{"compound": "Mg4CuO5", "space_group": "C2/m", "system": "evaluated at temperature T = 300 K", "method": "ML-r2SCAN+U", "median lifetime (heat carriers) [ps]": 12}
{"compound": "MgGa2SeS6", "space_group": "C2/c", "system": "evaluated at temperature T = 300 K", "method": "ML-r2SCAN", "median lifetime (heat carriers) [ps]": 17}
{"compound": "Cs2SrP4O12", "space_group": "I-4", "system": "evaluated at temperature T = 300 K", "method": "ML-r2SCAN", "median lifetime (heat carriers) [ps]": 6}
{"compound": "PrAlCO", "space_group": "P6_3mc", "system": "evaluated at temperature T = 300 K", "method": "ML-r2SCAN", "median lifetime (heat carriers) [ps]": 18}
{"compound": "Dy3WO6(BiO3)", "space_group": "P6_3", "system": "evaluated at temperature T = 300 K", "method": "ML-r2SCAN", "median lifetime (heat carriers) [ps]": 9}
{"compound": "BaMgZnP2", "space_group": "Cmc2_1", "system": "evaluated at temperature T = 300 K", "method": "ML-r2SCAN+rVV10", "median lifetime (heat carriers) [ps]": 12}
{"compound": "SrSe2", "space_group": "I4/mcm", "system": "evaluated at temperature T = 300 K", "method": "ML-r2SCAN+rVV10", "median lifetime (heat carriers) [ps]": 7}
{"compound": "strontium sulphate", "space_group": "P2/c", "system": "evaluated at temperature T = 300 K", "method": "ML-r2SCAN", "median lifetime (heat carriers) [ps]": 3.1}
{"compound": "AgCrZrSe4", "space_group": "P2/m", "system": "evaluated at temperature T = 300 K", "method": "ML-r2SCAN", "median lifetime (heat carriers) [ps]": 2.0}
{"compound": "ordered Ba0.5Ca0.5Te", "space_group": "P4/mmm", "system": "evaluated at temperature T = 300 K", "method": "ML-r2SCAN+rVV10", "median lifetime (heat carriers) [ps]": 11}
{"compound": "Cs2PdF4", "space_group": "P4/n", "system": "at 300 K", "method": "ML-r2SCAN", "median lifetime (heat carriers) [ps]": 6}
{"compound": "cubic antiperovskite Mg3SbN", "system": "evaluated at temperature T = 300 K", "method": "ML-r2SCAN+rVV10", "median lifetime (heat carriers) [ps]": 8}
{"compound": "CdMg2Se3", "space_group": "Cc", "system": "evaluated at temperature T = 300 K", "method": "ML-r2SCAN+rVV10", "median lifetime (heat carriers) [ps]": 56}
{"compound": "Ca5Ga9O21", "space_group": "P1", "system": "at 300 K", "method": "ML-r2SCAN+U", "median lifetime (heat carriers) [ps]": 8}
{"compound": "BeTeO4", "space_group": "P2/c", "system": "evaluated at temperature T = 300 K", "method": "ML-r2SCAN", "median lifetime (heat carriers) [ps]": 20}
{"compound": "SrIrO3", "space_group": "I212121", "system": "at 300 K", "method": "ML-r2SCAN", "median lifetime (heat carriers) [ps]": 6}
{"compound": "BaPr2MnS5", "space_group": "I4/mcm", "system": "evaluated at temperature T = 300 K", "method": "ML-r2SCAN", "median lifetime (heat carriers) [ps]": 7}
{"compound": "CaSrZnP2", "space_group": "Cmc2_1", "system": "evaluated at temperature T = 300 K", "method": "ML-r2SCAN+rVV10", "median lifetime (heat carriers) [ps]": 9}
{"compound": "Ba5Pt2O9", "space_group": "P321", "system": "evaluated at temperature T = 300 K", "method": "ML-r2SCAN", "median lifetime (heat carriers) [ps]": 10}
{"compound": "LaZnTe2O7", "space_group": "Ama2", "system": "evaluated at temperature T = 300 K", "method": "ML-r2SCAN", "median lifetime (heat carriers) [ps]": 9}
{"compound": "SrMn(SeO3)2", "space_group": "C2/c", "system": "evaluated at temperature T = 300 K", "method": "ML-r2SCAN", "median lifetime (heat carriers) [ps]": 6}
{"compound": "Ba3Zn9Te8S4", "space_group": "P4/mbm", "system": "at 300 K", "method": "ML-r2SCAN+rVV10", "median lifetime (heat carriers) [ps]": 16}
{"compound": "ScCo2BiO6", "space_group": "R3c", "system": "evaluated at temperature T = 300 K", "method": "ML-r2SCAN+U", "median lifetime (heat carriers) [ps]": 24}
{"compound": "Mg(NH2)Cl", "space_group": "Pmma", "system": "evaluated at temperature T = 300 K", "method": "ML-r2SCAN+rVV10", "median lifetime (heat carriers) [ps]": 3.1}
{"compound": "Sr2NbGa5Ge4O20", "space_group": "Cmcm", "system": "evaluated at temperature T = 300 K", "method": "ML-r2SCAN", "median lifetime (heat carriers) [ps]": 4}
{"compound": "ScAsO3", "space_group": "R3m", "system": "evaluated at temperature T = 300 K", "method": "ML-r2SCAN", "median lifetime (heat carriers) [ps]": 23}
{"compound": "AgPdRhO4", "space_group": "Imma", "system": "at 300 K", "method": "ML-r2SCAN", "median lifetime (heat carriers) [ps]": 7}
{"compound": "CuBeCoO3", "space_group": "R3m", "system": "at 300 K", "method": "ML-r2SCAN+U", "median lifetime (heat carriers) [ps]": 22}
{"compound": "anhydrous magnesium sulfate", "space_group": "Ia-3d", "system": "evaluated at temperature T = 300 K", "method": "ML-r2SCAN", "median lifetime (heat carriers) [ps]": 3.7}
{"compound": "Na2Cu9Sn3S6O28", "space_group": "P21", "system": "at 300 K", "method": "ML-r2SCAN", "median lifetime (heat carriers) [ps]": 5}
{"compound": "Li2MgGeSe4", "space_group": "I-42m", "system": "evaluated at temperature T = 300 K", "method": "ML-r2SCAN", "median lifetime (heat carriers) [ps]": 31}
{"compound": "BiPSe", "space_group": "P2_13", "system": "evaluated at temperature T = 300 K", "method": "ML-r2SCAN", "median lifetime (heat carriers) [ps]": 15}